Task: estimate the ML-r²SCAN+rVV10 result for LiAs3Te4 (I4/mmm).
Answer: mean atomic volume 25 Å³/atom

Q: What does ML-r²SCAN, against HSE06's band edges give for Be in an interstitial position in Sc₂O₃ (R3̄c)?
A: The deepest defect transition level, from the nearer of the VBM and CBM is 0.9 eV.